Values estimated by a neural network for materials that may not exist

1. La2Zn5Ge (space group Cmcm): ML-DFT (r2SCAN) modulus of rigidity 45.8 GPa
2. Ca$_{5}$OS$_{4}$ (space group I-4m2): ML-DFT (r2SCAN) modulus of rigidity 33.7 GPa
3. Mn$_{22}$Fe$_{2}$OsO$_{30}$ (space group I4$_{1}$md): ML-r2SCAN+U modulus of rigidity 54 GPa
4. CaAl$_{4}$Se$_{7}$ (space group Pmn2$_{1}$): ML-r2SCAN+rVV10 modulus of rigidity 13.3 GPa